Learned estimates of DFT results:

Vac(O)⁰ in HI₃O₈ (No. 14) (oxygen-rich environment) was studied in ML-r2SCAN, where its defect formation enthalpy ΔHf equals 1.2 eV.

Ti4BN3 (C2/m) was studied in ML-r2SCAN, where its bulk modulus K equals 262 GPa.

Within an ML model of the study of a defect (r2SCAN+rVV10, against HSE06's band edges, with one trapped carrier's self-interaction removed), O(S) in ZnBe₂S₃ (No. 36) (remark: further charges may be stable) is found to have a defect formation energy at mid-gap under the most favorable growth conditions of 1.5 eV.

a-Ga₇Sb₃₄Te₅₉ (at.%) was studied in an ML model of a learned potential, where its mass density ρm equals 5.9 g/cm3.

KMn₃AlO₈ (No. 8) was studied in ML-r2SCAN+U, where its shear modulus μ equals 62 GPa.

the CuSeO₄(010) surface (No. 2) (from the bulk band edges) was studied in ML-r2SCAN, where its VBM depth below vacuum equals 7.9 eV.

Nb(110) on K-ended KMgF3(001) (cubic perovskite structure) was studied in ML-r2SCAN+rVV10 (remark: this method failed a lab check), where its work of separation W_sep equals 0.3 J/m2.

Ag₁₆B₁₆Te₂₄Se₇S (No. 5) was studied in ML-r2SCAN, where its bulk modulus K equals 56 GPa.

the Y₆Al₂C(110) surface (No. 225) was studied in ML-r2SCAN, where its γ_surf equals 1.2 J/m2.

TiN(001)/ThO₂(111) was studied in ML-r2SCAN+rVV10 with HSE06 band edges, where its Schottky barrier to the conduction band equals 1.6 eV.

Within ML-r2SCAN+rVV10, C9H20Br5N (I-4) is found to have a mh of 6 m_e.

a largely disordered LaRe/amorphous HfSiO₄ stack was studied in ML-r2SCAN (remark: a learned potential made the glass; this method failed a lab check), where its eWF equals 3.6 eV.